Neural-network predictions for possibly hypothetical materials (not calculations)

ML-DFT (r2SCAN) run on (110) NiPtSn surface [F-43m] finished: specific surface energy = 1.18 J/m^2
ML-DFT (r2SCAN) run on (10-1) Ba5Ge4 surface [C2/m] finished: specific surface energy = 0.48 J/m^2
ML-DFT (r2SCAN) run on (101) ruthenium diselenide surface [Pnnm] finished: specific surface energy = 0.93 J/m^2
ML-DFT (r2SCAN) run on (20-1) LiTl2Cr3RhO14 surface [C2/m] finished: specific surface energy = 0.38 J/m^2
ML-DFT (r2SCAN) run on (321) FeLa4 surface [Im-3m] finished: specific surface energy = 0.70 J/m^2
ML-DFT (r2SCAN) run on Lu2Co3O7 [Pnnm], (010) surface finished: specific surface energy = 1.35 J/m^2
ML-DFT (r2SCAN) run on La2Cu5Ge3 [Ibam], (101) surface finished: specific surface energy = 1.14 J/m^2
ML-DFT (r2SCAN) run on (113) Hf5GaPd3Rh4Pb3 surface [P4/m] finished: specific surface energy = 1.43 J/m^2
ML-DFT (r2SCAN) run on (01-11) Y6Mg2Ga3Ni16 surface [P-3m1] finished: specific surface energy = 1.66 J/m^2
ML-DFT (r2SCAN) run on (001) Y6SbP2Se3 surface [C2/m] finished: specific surface energy = 1.08 J/m^2
ML-r²SCAN+rVV10 run on (010) MgHg2Te3 surface [Cmc21] finished: specific surface energy = 0.26 J/m^2
ML-DFT (r2SCAN) run on RbBaNbS4 [P21/m], (10-1) surface finished: specific surface energy = 0.19 J/m^2
ML-DFT (r2SCAN) run on (001) AgMgInTe3 surface [P-4] finished: specific surface energy = 0.36 J/m^2
ML-DFT (r2SCAN) run on (011) Ca2FeMoO6 surface [P-1] finished: specific surface energy = 1.00 J/m^2
ML-DFT (r2SCAN) run on (001) Cr2Rh6Ir surface [C2/m] finished: specific surface energy = 2.44 J/m^2
ML-r²SCAN+rVV10 run on (201) Ag2SrI4 surface [C2/m] finished: specific surface energy = 0.19 J/m^2